Estimated by a model fitted to DFT

Q: What does surrogate DFT-HSE06 give for the barium–magnesium complex (Ba_Al–Mg_Al) in α-Al₂O₃?
A: The binding energy of the complex (Ba_Al⁰ + Mg_Al¹⁻ ⇌ (Ba_Al–Mg_Al)¹⁻, positive means attraction) is 0.44 eV.